Estimates from a network trained on simulations for known or invented materials (not first-principles results).

* crystalline W3TaN4 on an a-Al2O3 substrate, with 4.5 O/nm² at the interface: ML-r²SCAN (remark: a learned potential made the glass; this method failed a lab check) gate electrode EWF 5.00 eV
* (111) Y7Sc2NiGe7 surface [Amm2]: ML-r²SCAN E_vac − E_F 3.52 eV
* Na2MgO2 [Ibam], oxygen vacancy (V_O) diffusion, ion charge: -2, path: the easiest: ML-r2SCAN on a learned potential's paths diffusion barrier 1.03 eV
* RbTi2CrFeSe3S3 [P4mm]: ML-r²SCAN enthalpy of formation -1.23 eV per atom